| Compound | Theory | Remark | Electron Schottky barrier [eV] |
|---|---|---|---|
| ZrSi₂ contact on InAlAs₂(110) | ML-r2SCAN with HSE06 band edges | this method failed a lab check | 0.50 |